A fitted model's guesses for real and hypothetical materials (not calculations):

compound, symmetry, method, result
CuLi5Se4Si4, P-42m, ML-r2SCAN and r2SCAN+rVV10, electronic part of the relative permittivity (ε_el) 7.3
MgMo2O7, R-3, ML-r2SCAN, clamped-ion permittivity ε_∞ computed with the r2SCAN functional 2.9
KTmSe2, Iba2, ML-HSE06, electronic part of the relative permittivity (ε_el) 5.0
oxovanadium(V) phosphate, Pnma, ML-r2SCAN, electronic part of the relative permittivity (ε_el) 4.0
LiYGeO4, C2/c, ML-r2SCAN, electronic part of the relative permittivity (ε_el) 3.2
KBaScPoO6, R-3m, ML-r2SCAN and HSE06, electronic part of the relative permittivity (ε_el) 4.2
Na2TaNbO6, P21/c, ML-HSE06, electronic part of the relative permittivity (ε_el) 4.6
Ba4Fe6Bi2W2O19, Cm, ML-HSE06, electronic part of the relative permittivity (ε_el) 5.2
Na3NpPaCd2HO10, Cmmm, ML-r2SCAN, electronic part of the relative permittivity (ε_el) 4.0
Ra2AuP, Fm-3m, ML-HSE06, electronic part of the relative permittivity (ε_el) 12
Ba3PN, C2/m, ML-HSE06, electronic part of the relative permittivity (ε_el) 7.7
beryllium ammonium phosphate, Pna21, ML-r2SCAN, clamped-ion permittivity ε_∞ computed with the r2SCAN functional 2.5